Estimates, from a fitted model

Columns: ML-estimated band gap [electron-volts]; ML-estimated volume per atom [Å^3]
As1 S4 Si1 Tl1 [Pnnm]: 2.35 24.9
Cs0.91Rb0.09SnI3: 1.30 45.4
Li0.74Na1.26TiTeO6: 3.46 11.41
Hg0.97Fe0.03S: 1.54 24.2
ZnSiP0.1As1.9: 1.82 21.3
CsSn0.9Te0.1Br3: 1.67 38.9
LaCd3P2.1N0.9: 0.82 21.3
B16 O28 Rb2 Sr3: 5.10 11.61
TlPPbO4 [Pnma]: 3.64 16.55
Si1 Te4 Ti1 [Cmc21]: 0.49 28.2
Li0.09Na0.91AsSe2: 1.72 25.4
Cs5 Ga4 Hf3 Se10 Te3: 1.81 32.2
ZnO0.97F0.03: 3.33 12.12
Al3 Cs1 O7 Zn2: 5.23 13.66
Sr0.05Pb0.95Te0.55Se0.35S0.1: 0.38 31.1
As1.2P0.8Se3 [C2/m]: 1.81 25.9